formula  space group  method  result
Zr2C  P-3m1  ML-DFT (r2SCAN)  orientation-averaged linear expansion coefficient α(300 K) 5.7 10⁻⁶/K
SrLa₂Si₂HgO₉  P2, monoclinic  ML-r²SCAN, quasi-harmonic to first order  αV/3 at room temperature (r2SCAN) 8.8 10⁻⁶/K
Y₂Hf₆TiC₄  Cmcm, orthorhombic  ML-DFT (r2SCAN)  orientation-averaged linear expansion coefficient α(300 K) 6.1 10⁻⁶/K
YFe₆Ge₆  P-62m, hexagonal  ML-DFT (r2SCAN)  orientation-averaged linear expansion coefficient α(300 K) 13.1 10⁻⁶/K